Please note that all values here are machine-learned estimates of the indicated method's results, not actual calculations or measurements. Some random noise has been added.

Checked the ML-hybrid DFT (HSE06) interstitial binding energy (relative to the existing neutral cluster and a distant neutral interstitial, positive if bound) for the Ta_i defect added to a single C3V defect in diamond cubic Si (Fd-3m) and got about 4.7 eV.
Estimated interface segregation energy (lowest-energy interface site minus semiconductor bulk site) for one Ag atom in an interstitial position at the plane of contact between PdIn (CsCl type) and SiGe(001) (remark: an idealized interface) (ML-DFT (r2SCAN)): about -1.8 eV.
We report the ML-hybrid DFT (HSE06) interstitial-to-cluster binding energy for the AsV complex in diamond-cubic Ge (Fd-3m) after capturing an interstitial Ti atom (remark: all defects neutral) as about 3.4 eV.
For the binding energy of the complex (neutral defects, > 0 is attractive) for Mo_B–F_As in zinc-blende BAs, the ML-hybrid DFT (HSE06) value is 2.9 eV.
For a layer of Al3Sc(111) on a substrate of α-cristobalite-structured SiO2(001) with 7.0e14 atoms/cm² of N sandwiched between them (remark: not checked against measurements), ML-DFT (r2SCAN) gives the relaxed work of separation (impurity left on the energetically preferred surface) as about 2.8 J/m².
Checked the ML-hybrid DFT (HSE06) binding energy (positive if they attract) (between neutral defects) for the Ta–Nb complex (Ta$_{Si}$–Nb$_{i}$) in zinc-blende SiGe (F$\bar{4}$3m, ordered alloy) and got 1.87 eV.
The table lists the ML-hybrid DFT (HSE06) binding energy E_b (positive means attraction) for neutral pair from neutral constituents for a pair made of W at a substitutional site and a Co interstitial in Ge as 1.8 eV.
When Nb at an interstitial site trapped by a dopant-vacancy complex of composition Mg3V in Si (silicon) is treated with ML-hybrid DFT (HSE06), the incremental binding energy (separate cluster and interstitial minus the combined complex, all neutral) is 2.0 eV.
Density functional theory with ML-DFT (r2SCAN) puts the dopant segregation energy (positive if the dopant prefers the semiconductor interior to every interface site) for interstitial O at the boundary between Si(111) and a film of Nb3Ge (remark: an idealized interface) at -1.2 eV.
In this work, the segregation energy (negative when the best interface site is more stable than a site inside the semiconductor) for an extra Na atom between lattice sites where ZrSi2 meets Ge(001) (remark: an idealized interface) at the ML-DFT (r2SCAN) level is -1.5 eV.
For Br on Ge's site next to Ti on Ge's site in diamond-cubic Ge (Fd-3m), the ML-hybrid DFT (HSE06) binding energy (positive if they attract) (between neutral defects) is 2.0 eV.
